an orthorhombic OsAs2(101)/hexagonal WSe2(0001) junction was studied in ML-r2SCAN+rVV10 with HSE06 band edges, where its VBO (OsAs2 relative to WSe2) equals 0.26 eV. Within ML-r2SCAN+rVV10 with HSE06 band edges, a tetragonal ZnGeAs2(100)/chalcopyrite CaGeN2(001) junction is found to have a VBO (ZnGeAs2 relative to CaGeN2) of 1.59 eV. Within ML-r2SCAN+rVV10 with HSE06 band edges, a cubic RbCl(110)/rhombohedral InGaZnO4(11-20) junction is found to have a VBO (RbCl relative to InGaZnO4) of -1.08 eV. Within ML-r2SCAN+rVV10 with HSE06 band edges, P42/mnm GeO2(100) on Pmc21 InGaN2(100) [wurtzite (11-20)] is found to have a VBO (GeO2 relative to InGaN2) of -1.94 eV. Within ML-r2SCAN+rVV10 with HSE06 band edges, a cubic Ge(110)/orthorhombic RuP2(010) junction is found to have a VBO (Ge relative to RuP2) of 1.11 eV. a cubic SrTe(100)/orthorhombic CoAsS(120) junction was studied in ML-r2SCAN+rVV10 with HSE06 band edges, where its VBO (SrTe relative to CoAsS) equals 0.31 eV. Within ML-r2SCAN+rVV10 with HSE06 band edges, F-43m CdTe(110) on P42/mnm CoF2(110) is found to have a VBO (CdTe relative to CoF2) of 1.82 eV. a monoclinic Nb2O5(100)/hexagonal ZnO(0001)A junction was studied in ML-r2SCAN+rVV10 with HSE06 band edges, where its VBO (Nb2O5 relative to ZnO) equals -0.43 eV. P4/nmm SrTiN2(001) on P63mc BeO(11-20) was studied in ML-r2SCAN+rVV10 with HSE06 band edges, where its VBO (SrTiN2 relative to BeO) equals 3.30 eV. P-3m1 Cs2PtC2(10-10) on Cmc21 SrBi2Ta2O9(110) was studied in ML-r2SCAN+rVV10 with HSE06 band edges, where its VBO (Cs2PtC2 relative to SrBi2Ta2O9) equals 3.28 eV. a pyrochlore Gd2Ti2O7(110)/post-perovskite CaPtO3(110) junction was studied in ML-r2SCAN+rVV10 with HSE06 band edges (remark: 4f levels left out), where its VBO (Gd2Ti2O7 relative to CaPtO3) equals -1.49 eV. Within ML-r2SCAN+rVV10 with HSE06 band edges, a hexagonal Nd2O3(0001)/tetragonal CuInSe2(101) junction (remark: 4f levels left out) is found to have a VBO (Nd2O3 relative to CuInSe2) of -1.91 eV. Within ML-r2SCAN+rVV10 with HSE06 band edges, a hexagonal BN(0001)/spinel Ag2MoO4(111) junction, fit 2 is found to have a VBO (BN relative to Ag2MoO4) of -1.16 eV. Pnma BaCO3(101) on Pm-3m SrMnO3(100) was studied in ML-r2SCAN+rVV10 with HSE06 band edges, where its VBO (BaCO3 relative to SrMnO3) equals -0.54 eV. Within ML-r2SCAN+rVV10 with HSE06 band edges, Pnma TlAgTe(100) on I-42d CuGaSe2(101) is found to have a VBO (TlAgTe relative to CuGaSe2) of 0.45 eV. a hexagonal MoTe2(0001)/tetragonal TeO2(101) junction was studied in ML-r2SCAN+rVV10 with HSE06 band edges, where its VBO (MoTe2 relative to TeO2) equals 1.85 eV. a trigonal La2O2S(0001)/cubic SrS(100) junction, fit 2 was studied in ML-r2SCAN+rVV10 with HSE06 band edges, where its VBO (La2O2S relative to SrS) equals -0.44 eV. a monoclinic Ga2Se3(010)/cubic ZrO2(111) junction was studied in ML-r2SCAN+rVV10 with HSE06 band edges, where its VBO (Ga2Se3 relative to ZrO2) equals 2.62 eV. Within ML-r2SCAN+rVV10 with HSE06 band edges, a trigonal Te(10-10)/perovskite YScO3(100) junction is found to have a VBO (Te relative to YScO3) of 2.50 eV. a tetragonal Cu2CdSnS4(103)/trigonal Si3N4(10-10) junction was studied in ML-r2SCAN+rVV10 with HSE06 band edges, where its VBO (Cu2CdSnS4 relative to Si3N4) equals 1.23 eV. Within ML-r2SCAN+rVV10 with HSE06 band edges, a zinc-blende ZnTe(110)/tetragonal CdGeAs2(100) junction is found to have a VBO (ZnTe relative to CdGeAs2) of -0.25 eV. Within ML-r2SCAN+rVV10 with HSE06 band edges, Pca21 Bi2MoO6(100) on Pna21 CdP2(110), fit 2 is found to have a VBO (Bi2MoO6 relative to CdP2) of -2.33 eV. Within ML-r2SCAN+rVV10 with HSE06 band edges, a tetragonal InGaAs2(100) [zincblende (110)]/tetragonal CuGaS2(101) junction is found to have a VBO (InGaAs2 relative to CuGaS2) of 0.58 eV. a cubic LiBr(110)/hexagonal CdSe(10-10) junction was studied in ML-r2SCAN+rVV10 with HSE06 band edges, where its VBO (LiBr relative to CdSe) equals -1.43 eV.